* tetragonal LaFeSi (space group P4/nmm, No. 129), iron vacancy diffusion, path: the easiest: ML-r2SCAN on a learned potential's paths migration barrier 1.29 eV
* rhombohedral magnesium metal (space group R-3m, No. 166), dilute solid solution of palladium: ML-r2SCAN+rVV10 heat of solution from its element -1.15 eV
* triclinic Ca3SnGe2(BO3)6 (space group P-1, No. 2): ML-HSE06 electronic permittivity 3.00
* Fm-3m SrO(100) on P21/c SrBiO3(10-1): ML-r2SCAN+rVV10 with HSE06 band edges valence offset (film less substrate) -0.89 eV
* Ag2TiF6 (space group P-3m1), (01-11) surface, from the bulk band edges: ML-HSE06 ionization energy 8.47 eV
* Ca4AsNSe (space group I4mm), (100) surface, from the bulk band edges: ML-HSE06 ionization energy 3.48 eV
* film of AuZn (110) on lanthanum indate (110): ML-r2SCAN+rVV10 with HSE06 band edges (remark: this method failed a lab check) electron barrier 1.67 eV
* monoclinic NiPbV2O8 (space group C2/c, No. 15): ML-r2SCAN+U formation energy -1.85 eV/atom
* amorphous Si0.7Mg0.3O1.03N0.44/InGaP2 stack: ML-r2SCAN with hybrid band edges (remark: a learned potential made the glass; this method failed a lab check) electron barrier 2.80 eV
* tetragonal Sc2HfPt3SnSb2 (space group I-4m2, No. 119): ML-r2SCAN static dielectric constant 19.9
* Mg12AsIr3Rh5 (space group P4/nbm): ML-r2SCAN bulk modulus 101 GPa
* CaTb2O4 (space group C2/m), interstitial O: ML-HSE06 (remark: further charges may be stable; 4f levels left out) transition level above valence band (0/-1) 1.93 eV
* trigonal NaMgMoF6 (space group P-31c, No. 163): ML-r2SCAN+U and HSE06 electronic permittivity 2.04
* YGaN2 (space group Fdd2), (120) surface: ML-r2SCAN surface energy 1.41 J/m2
* As in Cu at 650 K: ML-r2SCAN free energy of segregation to grain boundaries -0.60 eV
* monolayer PbI2 on Ru(11-20): ML-r2SCAN+rVV10 with HSE06 band edges (remark: this method failed a lab check) electron barrier 0.65 eV
* HfOS (space group P213), Nb on Hf's site: ML-HSE06 (remark: further charges may be stable) transition level above valence band (+1/0) 2.00 eV
* junction between CaZrxHf1−xO3 (x = 0.5) and BaSnxGe1−xO3 (x = 0.5), (001) orientation, at the in-plane lattice constant of BiGaO3: an ML model of a dielectric-dependent hybrid + SOC (remark: this method failed a lab check) electron barrier from the first layer into the second -4.04 eV
* gold (111)/TmIn3 (111), fit 2: ML-r2SCAN+rVV10 (remark: this method failed a lab check) work of separation 2.27 J/m²
* SrNdBiO4 (space group I4mm): ML-r2SCAN+rVV10 (remark: 4f levels left out) predicted band gap 1.08 eV
* CuZn(110) on TiC(001) (rock salt structure): ML-r2SCAN+rVV10 (remark: this method failed a lab check) work of separation 2.17 J/m²
* monoclinic K6SrSi4O12(110) slab (space group C2/m, No. 12), from the bulk band edges: ML-HSE06 ionization energy 5.19 eV
* W(110) on C(001) (diamond structure): ML-r2SCAN+rVV10 (remark: this method failed a lab check) work of separation 4.58 J/m²
* Co(0001) on Si-ended RuSi(111) (caesium chloride structure): ML-r2SCAN+rVV10 (remark: this method failed a lab check) work of separation 3.53 J/m²
* tetragonal HoIr2Ga2(105) slab (space group I4/mmm, No. 139): ML-r2SCAN work function 4.01 eV
* monoclinic CaSi7N10 (space group P2_1, No. 4): ML-r2SCAN+rVV10 shear modulus 98 GPa
* rhombohedral NiV3S6 (space group R-3, No. 148): ML-r2SCAN bulk modulus 70 GPa
* cubic TbGaCl6 (space group Fm-3m, No. 225): ML-r2SCAN (remark: 4f levels left out) predicted band gap 3.52 eV
* zinc oxide (0001)A/dicesium trisulfide (110) interface: ML-r2SCAN+rVV10 with HSE06 band edges valence offset (film less substrate) -1.44 eV
* tetragonal Hg3Zn3Se2S4 (space group P4_3, No. 78): ML-r2SCAN+rVV10 predicted band gap 0.78 eV
* magnesium fluoride (101)/platinum(II) sulfide (100) interface: ML-r2SCAN+rVV10 with HSE06 band edges valence offset (film less substrate) -5.31 eV
* Sr2AgGa (space group P21/m): ML-r2SCAN plasma frequency 2.43 eV